Machine-learning estimates, not calculations

crystal	system	method	remark	thermodynamic charge transition level (+1/0) from the valence band [eV]
wurtzite BeO	Zn at a site normally held by Be next to substitutional Li on the Be site	ML-predicted HSE06	shallow levels aren't counted	0.5